Machine-learning estimates, not calculations

[estimated r²SCAN+rVV10] tetragonal Si₃Ge(112) [diamond structure (110)] grown on orthorhombic Ca₃SiO(100): work of separation (WoS) = 1.71 J m⁻²
[estimated r²SCAN+rVV10] R-3m NaHoS2(10-14) on P41212 SiO2(001): work of separation (WoS) = 1.21 J m⁻²